Estimated by a model fitted to DFT

| formula | method | remark | result |
|---|---|---|---|
| interface between Tl (0001) and HfSi2 (101) | estimated r2SCAN+rVV10 | this method has passed no lab check, and failed one on pairs that react | reversible work per unit area to separate the interface into two free surfaces 1.3 J/m2 |
| film of TiAl (110) (P4/mmm) on Ta2B (001) (I4/mcm) | estimated r2SCAN+rVV10 | - | work per unit area to separate the interface into two free surfaces 4.5 J/m2 |
| film of Cu (110) (Fm-3m) on ErMg (110) (Pm-3m) | estimated r2SCAN+rVV10 | - | work per unit area to separate the interface into two free surfaces 2.9 J/m2 |
| film of Mo5Si3 (110) (I4/mcm) on SrCl2 (110) (Fm-3m) | estimated r2SCAN+rVV10 | this method failed a lab check: work of separation | work per unit area to separate the interface into two free surfaces 0.9 J/m2 |
| film of SrCN2 (11-20) (R-3m) on HfSe2 (0001) (P-3m1) | estimated r2SCAN+rVV10 | - | work per unit area to separate the interface into two free surfaces 0.4 J/m2 |
| film of Ta2Se (001) (P4/nmm) on Ag (111) (Fm-3m) | estimated r2SCAN+rVV10 | - | work per unit area to separate the interface into two free surfaces 0.9 J/m2 |
| I-4 Ni3P(110) on Immm CsS(101) | estimated r2SCAN+rVV10 | this method failed a lab check: work of separation | work per unit area to separate the interface into two free surfaces 0.8 J/m2 |
| film of MoN (10-10) (P6_3mc) on AlAs (100) (F-43m) | estimated r2SCAN+rVV10 | this method failed a lab check: work of separation | work per unit area to separate the interface into two free surfaces 2.2 J/m2 |